# A fitted model's guesses

We ran ML-DFT (r2SCAN) on the (010) surface plane of H16C17BrN2Cl [P1, no. 1] and found that its ionisation energy is 5.28 eV.
When the (100) surface plane of Y2OF4 [C2/c, no. 15] is calculated with ML-r2SCAN+rVV10, the ionisation energy is 7.47 eV.
We ran ML-r2SCAN+D4 on the (001) surface plane of UVO3(SbO4)(SO4) [P-1, no. 2] and found that its ionisation energy is 8.86 eV.
We ran ML-DFT (r2SCAN) on the (111) surface plane of CaTaO4 [P21/c, no. 14] and found that its ionisation energy is 6.24 eV.
When the (10-14) surface plane of YZr3O3N3 [R-3, no. 148] is calculated with ML-DFT (r2SCAN), the ionisation energy is 4.89 eV.
When the (10-13) surface plane of TmY2O3BrCl2 [P-3m1, no. 164] is calculated with ML-r2SCAN+rVV10 (remark: 4f levels left out), the ionisation energy is 6.75 eV.
We ran ML-DFT (r2SCAN) on the (11-20) surface plane of AlSb [P63mc, no. 186] and found that its ionisation energy is 5.12 eV.
We ran ML-DFT (r2SCAN) on the (110) surface plane of Sr2BiVS6 [Cmc21, no. 36] and found that its ionisation energy is 5.72 eV.
When the (011) surface plane of NbBr2Cl2 [Immm, no. 71] is calculated with ML-r2SCAN+rVV10, the ionisation energy is 6.70 eV.
When the (100) surface plane of OsSeS [P213, no. 198] is calculated with ML-DFT (r2SCAN), the ionisation energy is 5.02 eV.
When the (100) surface plane of Sr2HfSe4 [Pbca, no. 61] is calculated with ML-r2SCAN+rVV10, the ionisation energy is 5.19 eV.
We ran ML-DFT (r2SCAN) on the (100) surface of YAuTe2 [P2/m] and found that its ionisation energy is 5.27 eV.
We ran ML-DFT (r2SCAN) on the (01-18) surface of BeSiO3 [R-3c] and found that its ionisation energy is 7.48 eV.
We ran ML-DFT (r2SCAN) on the (110) surface plane of SrTiF6 [Fm-3m, no. 225] and found that its ionisation energy is 9.27 eV.
We ran ML-r2SCAN+rVV10 on the (110) surface plane of KRbCdSiTe4 [I222, no. 23] and found that its ionisation energy is 3.46 eV.
We ran ML-DFT (r2SCAN) on the (023) surface plane of Ca3Mg8Cr(AsO4)8 [P-1, no. 2] and found that its ionisation energy is 4.19 eV.